Be2GeN4Si in Pc, No. 7 by ML-DFT-r2SCAN => bulk modulus −V(∂P/∂V) 223 GPa
CoIrPtRh in P4mm, No. 99 by ML-DFT-r2SCAN => bulk modulus −V(∂P/∂V) 268 GPa
Al2InSn4 in Cmmm, No. 65 by ML-DFT-r2SCAN => bulk modulus −V(∂P/∂V) 48 GPa
Ga4MgY in Immm, No. 71 by ML-DFT-r2SCAN => bulk modulus −V(∂P/∂V) 72 GPa